Machine-learning estimates, not calculations

surrogate HSE06 gives interstitial cobalt beside a C_i interstitial in silicon a pair binding energy (C_i(-1) + Co_i(+1) → C_i–Co_i(0)) of 1.48 eV.